Cs₇InAs₈S₁₆ [P1] by ML-HSE06 → predicted VBM–CBM gap 2.6 eV
La3CoAl2O9 [P-3m1] by ML-HSE06 → predicted VBM–CBM gap 4.2 eV
Sr₂Y₂Se₅ [Pnnm] by ML-HSEsol → predicted VBM–CBM gap 2.3 eV
Li₃Hf₄NbO₁₂ [R3] by ML-HSE06 → predicted VBM–CBM gap 5.4 eV
ScWN₃ [P4₁] by an ML model of an optimally tuned hybrid with spin-orbit coupling → predicted VBM–CBM gap 2.3 eV
Cu₂ZnF₆ [P4₂/mnm] by ML-DD-r²SCANH with spin-orbit coupling → predicted VBM–CBM gap 6.1 eV
Ba₂TaO₃N [Pnma] by ML-HSE06 → predicted VBM–CBM gap 3.7 eV
potassium cadmium fluoride (KCdF₃) [Pnma] by ML-HSE06 with spin-orbit coupling → predicted VBM–CBM gap 5.8 eV
Ba₄MnFe₆N₈ [Pm] by ML-HSE06 → predicted VBM–CBM gap 0.9 eV
Ca₆Ge₅N₂ [Pmmn] by ML-HSE06 → predicted VBM–CBM gap 0.0 eV
CaLaGa3O7 [P21] by ML-HSE06 → predicted VBM–CBM gap 5.0 eV
LiGaSiO4 [Pnma] by ML-HSE06 → predicted VBM–CBM gap 6.2 eV
NiV2O2F8 [P622] by ML-GW (G₀W₀@r²SCAN) → predicted VBM–CBM gap 5.0 eV
BiCuPtS₃ [P2₁2₁2₁] by ML-HSE06 → predicted VBM–CBM gap 1.3 eV
LuYScTaSe₇ [Imma] by ML-HSE06 → predicted VBM–CBM gap 0.8 eV
PrBi₃P₄Se₁₂S₄ [P1] by ML-evGW0 (remark: 4f levels left out) → predicted VBM–CBM gap 2.4 eV
Sr₂HfSe₄ [Pbca] by ML-HSE06 → predicted VBM–CBM gap 1.9 eV
Fr₂CeBr₂Cl₄ [I4/mmm] by ML-HSE06 → predicted VBM–CBM gap 2.9 eV
CdHg₂Te₃P₂S₅ [P1̄] by ML-HSE06 → predicted VBM–CBM gap 1.7 eV
Tl₂BeSiAs₄ [I4̄2m] by ML-HSE06 → predicted VBM–CBM gap 0.1 eV
C₇H₃BaNO₄ [C2/c] by ML-HSE06 → predicted VBM–CBM gap 4.3 eV
hafnium germanate (HfGeO₄) [P2/c] by ML-DD-r²SCANH with spin-orbit coupling → predicted VBM–CBM gap 6.8 eV
Ca2ZnP2 [Cmc21] by ML-HSE06 → predicted VBM–CBM gap 1.6 eV
Ac₄Zr₂TeAu₂N₈ [P2₁] by ML-HSE06 → predicted VBM–CBM gap 1.5 eV